PaSnTl2Cl8 in Pmmm was studied in ML-r²SCAN+rVV10 shifted to the HSE06 gap, where its predicted onset energy in excess of the band gap E_g equals 1.236 eV.
Within ML-r²SCAN+rVV10 shifted to the HSE06 gap, Ni4H6N6O6 in P-1 is found to have a predicted onset energy in excess of the band gap E_g of 0.156 eV.
Within ML-r²SCAN+rVV10 shifted to the HSE06 gap, Sb14H10Cl2N2 in P2_1/c is found to have a predicted onset energy in excess of the band gap E_g of 0.192 eV.
NbMgO3F in C2/m was studied in ML-r²SCAN shifted to the HSE06 gap, where its predicted onset energy in excess of the band gap E_g equals 0.117 eV.
Within ML-r²SCAN+U shifted to the HSE06 gap, CaIn2VO6 in C2/c is found to have a predicted onset energy in excess of the band gap E_g of 0.182 eV.
Within ML-r²SCAN+U shifted to the HSE06 gap, Hg4Zn6Ti2Ge3O20 in Fd-3m is found to have a predicted onset energy in excess of the band gap E_g of 0.795 eV.
Ca2In3GaTe8 in P-1 was studied in ML-r²SCAN+rVV10 shifted to the HSE06 gap, where its predicted onset energy in excess of the band gap E_g equals 0.247 eV.
Within ML-r²SCAN+rVV10 shifted to the HSE06 gap, C8H8N2Cl2 in C2/m is found to have a predicted onset energy in excess of the band gap E_g of 0.118 eV.
Within ML-r²SCAN+rVV10 shifted to the HSE06 gap, Sn4CdSr7Te8S8 in P2_1 is found to have a predicted onset energy in excess of the band gap E_g of 0.209 eV.
Within ML-r²SCAN+U shifted to the HSE06 gap, Fr3CoF6 in P-1 is found to have a predicted onset energy in excess of the band gap E_g of 0.400 eV.
PtMnNa4O6 in C2 was studied in ML-r²SCAN+U shifted to the HSE06 gap, where its predicted onset energy in excess of the band gap E_g equals 0.180 eV.
Within ML-r²SCAN+rVV10 shifted to the HSE06 gap, Ag3Er2YRb6Cl18 in P2_1 (remark: 4f levels left out) is found to have a predicted onset energy in excess of the band gap E_g of 0.518 eV.
Within ML-r²SCAN shifted to the HSE06 gap, SnPtCa2O6 in R-3m is found to have a predicted onset energy in excess of the band gap E_g of 0.454 eV.
SiC2S4 in Pn-3m was studied in ML-r²SCAN shifted to the HSE06 gap, where its predicted onset energy in excess of the band gap E_g equals 0.232 eV.
Sc2Te3O9 in P6_3/m was studied in ML-r²SCAN shifted to the HSE06 gap, where its predicted onset energy in excess of the band gap E_g equals 0.086 eV.
Within ML-r²SCAN+U+rVV10 shifted to the HSE06 gap, Mo2SCl8 in C2/m is found to have a predicted onset energy in excess of the band gap E_g of 0.113 eV.
Al2CaSe2S2 in Cccm was studied in ML-r²SCAN shifted to the HSE06 gap, where its predicted onset energy in excess of the band gap E_g equals 0.494 eV.
B3Bi2RuO9 in P-1 was studied in ML-r²SCAN shifted to the HSE06 gap, where its predicted onset energy in excess of the band gap E_g equals 0.139 eV.
Within ML-r²SCAN+rVV10 shifted to the HSE06 gap, Cs2Te3 in Cmc2_1 is found to have a predicted onset energy in excess of the band gap E_g of 0.111 eV.
Sr2CaWO6 in Fm-3m was studied in ML-r²SCAN shifted to the HSE06 gap, where its predicted onset energy in excess of the band gap E_g equals 0.437 eV.
Within ML-r²SCAN shifted to the HSE06 gap, V2Ti2Cu3O12 in R3 is found to have a predicted onset energy in excess of the band gap E_g of 0.102 eV.
Within ML-r²SCAN+rVV10 shifted to the HSE06 gap, KTlCa2F6 in R3 is found to have a predicted onset energy in excess of the band gap E_g of 0.080 eV.
Within ML-r²SCAN+rVV10 shifted to the HSE06 gap, ZnN2H6Te4 in P2_1 is found to have a predicted onset energy in excess of the band gap E_g of 0.195 eV.
WMnSr2O6 in I4/m was studied in ML-r²SCAN shifted to the HSE06 gap, where its predicted onset energy in excess of the band gap E_g equals 0.190 eV.
Within ML-r²SCAN+rVV10 shifted to the HSE06 gap, AgLi2As3H6Se6 in P-1 is found to have a predicted onset energy in excess of the band gap E_g of 0.203 eV.
TaBa2AsO6 in Fm-3m was studied in ML-r²SCAN+U shifted to the HSE06 gap, where its predicted onset energy in excess of the band gap E_g equals 0.214 eV.
RaLi3P2 in C2/m was studied in ML-r²SCAN shifted to the HSE06 gap, where its predicted onset energy in excess of the band gap E_g equals 0.546 eV.
Within ML-r²SCAN shifted to the HSE06 gap, NaPuWO4(SO4) in I-4 is found to have a predicted onset energy in excess of the band gap E_g of 0.134 eV.
Within ML-r²SCAN+U shifted to the HSE06 gap, TaCoSr4O8 in Cmmm is found to have a predicted onset energy in excess of the band gap E_g of 0.462 eV.
NbO2Br2 in C2/m was studied in ML-r²SCAN+rVV10 shifted to the HSE06 gap, where its predicted onset energy in excess of the band gap E_g equals 0.391 eV.
ScDyYb2O6 in P3 was studied in ML-r²SCAN+U shifted to the HSE06 gap (remark: 4f levels left out), where its predicted onset energy in excess of the band gap E_g equals 0.000 eV.
Within ML-r²SCAN+U shifted to the HSE06 gap, CuNiTeO6 in P4_2nm is found to have a predicted onset energy in excess of the band gap E_g of 0.121 eV.